- Al10 Hf2 Pt1 Sr5 (P-1, no. 2): ML-r²SCAN VLT (10 nm film) 24.3 %
- Al1 Pt1 Sc2 (P4/mmm, no. 123): ML-r²SCAN VLT (10 nm film) 26.9 %
- Al1 Pd2 Y3 (P2_1/m, no. 11): ML-r²SCAN VLT (10 nm film) 33.7 %
- Al1 Rh2 (C2/m, no. 12): ML-r²SCAN VLT (10 nm film) 16.8 %
- Al1 Ca1 Pd3 (Cm, no. 8): ML-r²SCAN VLT (10 nm film) 29.8 %
- Ir4 Sr1 Y1 (Imm2, no. 44): ML-r²SCAN VLT (10 nm film) 16.1 %
- As2 Cr1 Pd3 (C2/m, no. 12): ML-r²SCAN VLT (10 nm film) 27.1 %
- ScAu2Al3 (P6/mmm): ML-r²SCAN VLT (10 nm film) 19.4 %
- Hf4 Rh1 Sn3 Sr2 (P-4m2, no. 115): ML-r²SCAN VLT (10 nm film) 29.4 %
- Ag2 Pt1 Re3 (P4/mmm, no. 123): ML-r²SCAN VLT (10 nm film) 15.2 %
- Ba1 Ga2 Pd5 (Immm, no. 71): ML-r²SCAN VLT (10 nm film) 21.8 %
- Cu1 La2 Ni3 P4 (P-4m2, no. 115): ML-r²SCAN VLT (10 nm film) 29.3 %
- Pd8 Sb2 Se1 (C2/m, no. 12): ML-r²SCAN VLT (10 nm film) 29.2 %
- Zr3ScPd12 (P4/mmm): ML-r²SCAN VLT (10 nm film) 8.56 %
- B10 Co5 Ir3 Rh2 Y5 (Cm, no. 8): ML-r²SCAN VLT (10 nm film) 26.5 %
- F1 Pb3 Sb2 (Cmcm, no. 63): ML-r2SCAN+rVV10 VLT (10 nm film) 17.1 %
- Cu4 Ge8 Ni1 (Pmm2, no. 25): ML-r²SCAN VLT (10 nm film) 16.5 %
- Ti1 Zr4 (I4/m, no. 87): ML-r²SCAN VLT (10 nm film) 25.2 %
- Mg1 Mn4 (P-42_1c, no. 114): ML-r²SCAN VLT (10 nm film) 26.0 %
- Mo5 Nb5 Si6 (Amm2, no. 38): ML-r²SCAN VLT (10 nm film) 18.3 %
- Cu2 Fe2 Y1 (P-4n2, no. 118): ML-r²SCAN VLT (10 nm film) 26.3 %
- As2 S3 Si1 Y6 (C2/m, no. 12): ML-r²SCAN VLT (10 nm film) 53.9 %
- Ge13 Hf2 La15 Ti3 (P-4, no. 81): ML-r²SCAN VLT (10 nm film) 25.7 %
- Ca6Si2As (Immm): ML-r²SCAN VLT (10 nm film) 36.0 %